Q: What does ML-r2SCAN meta-GGA give for Zr and Ca on each other's sites in CaO₃Zr (space group Pnma) (charge: 0)?
A: The energy to exchange two nearby atoms is 1.77 eV.

Q: What does ML-r2SCAN+rVV10 give for In and Al on each other's sites in AlIn2B2As5 (space group R3m) (charge: 0)?
A: The energy to exchange two nearby atoms is -0.33 eV.

Q: What does ML-r2SCAN meta-GGA give for Ti and Hf on each other's sites in Hf₃O₈Ti (space group I4̄2m) (charge: 0)?
A: The energy to exchange two nearby atoms is 0.39 eV.

Q: What does ML-r2SCAN+rVV10 give for La and S on each other's sites in LaS (space group P3̄m1) (charge: 0)?
A: The energy to exchange two nearby atoms is 9.20 eV.

Task: estimate the ML-r2SCAN meta-GGA result for Sc and Ga on each other's sites in GaSc (space group Pm3̄m) (charge: 0).
Answer: energy to exchange two nearby atoms 2.15 eV

Task: estimate the ML-r2SCAN meta-GGA result for Ge and Ru on each other's sites in Ge₃Ru₅ (space group I4/mcm) (charge: 0).
Answer: energy to exchange two nearby atoms 1.64 eV

Q: What does ML-r2SCAN meta-GGA give for Co and Ta on each other's sites in Co₇Ta (space group P6̄m2) (charge: 0)?
A: The energy to exchange two nearby atoms is -0.33 eV.

Task: estimate the ML-r2SCAN+U result for Mg and Mn on each other's sites in Mg14CoMnSe16 (space group P4/mmm) (charge: 0).
Answer: energy to exchange two nearby atoms -0.19 eV

Task: estimate the ML-r2SCAN meta-GGA result for Sb and Sc on each other's sites in PtSbSc (space group F4̄3m) (charge: 0).
Answer: energy to exchange two nearby atoms 5.27 eV

Q: What does ML-r2SCAN meta-GGA give for In and Ta on each other's sites in InO₈Sr₄Ta (space group Cmmm) (charge: 0)?
A: The energy to exchange two nearby atoms is 0.76 eV.

Task: estimate the ML-r2SCAN meta-GGA result for Zn and Ge on each other's sites in Ge₄Th₃Zn₃ (space group I4/mcm) (charge: 0).
Answer: energy to exchange two nearby atoms 0.94 eV

Task: estimate the ML-r2SCAN meta-GGA result for Sn and Ta on each other's sites in Pd₉Sn₂Ta (space group P4/mmm) (charge: 0).
Answer: energy to exchange two nearby atoms 0.23 eV